Output of a DFT surrogate

Crystal	Functional	Remark	Work per unit area to separate the interface into two free surfaces [J/m2]
tetragonal Ta2B(101) on a GeSe2(100) (I-42d) substrate, coincidence cell 2	ML-r2SCAN+rVV10	this method failed a lab check	2.97
Fm-3m SrS(100) on Ia-3 Gd2O3(110)	ML-r2SCAN+rVV10	this method failed a lab check	0.80
tetragonal TiAl(101) on a hexagonal Ti2AlC(0001) substrate	ML-r2SCAN+rVV10	this method failed a lab check	4.24
tetragonal CuAl2(211) on a cubic BaO(100) substrate, coincidence cell 2	ML-r2SCAN+rVV10	this method failed a lab check	1.16
C15 PrPt2(100) on a rhombohedral Ga2O3(01-12) substrate	ML-r2SCAN+rVV10	this method failed a lab check	2.32
hexagonal WC(10-11) on a hexagonal MgB2(10-11) substrate	ML-r2SCAN+rVV10	this method failed a lab check	3.74
cubic Cs2TeCl6(111) on a rhombohedral Al2O3(0001) substrate	ML-r2SCAN+rVV10	this method failed a lab check	0.53
Pca21 ZrO2(110) on I4/mmm Pa(110)	ML-r2SCAN+rVV10	this method failed a lab check	2.31
cubic TaIr3(100) on a cubic Tl2PtCl6(110) substrate, coincidence cell 3	ML-r2SCAN+rVV10	this method failed a lab check	1.62
fcc Cu(111) on a rhombohedral Ca2PI(10-14) substrate	ML-r2SCAN+rVV10	this method failed a lab check	1.15
trigonal MgBr2(0001) on an orthorhombic La3TaO7(110) substrate	ML-r2SCAN+rVV10	this method failed a lab check	0.23
Pnma YCrO3(100) on P63mc CdS(10-10)	ML-r2SCAN+rVV10	this method failed a lab check	0.87
face-centered cubic Rh(111) on a rhombohedral KBrO3(11-20) substrate	ML-r2SCAN+rVV10	this method failed a lab check	1.10
SiC(110) (F-43m) on a stannite-type Cu2CdGeTe4(001) substrate	ML-r2SCAN+rVV10	this method failed a lab check	1.12
trigonal Co2AlSi2(01-11) on a hexagonal PtSn(10-10) substrate	ML-r2SCAN+rVV10	this method failed a lab check	2.00
cubic CoGa(110) on a Pu2C3-type Y2C3(100) substrate	ML-r2SCAN+rVV10	this method failed a lab check	2.10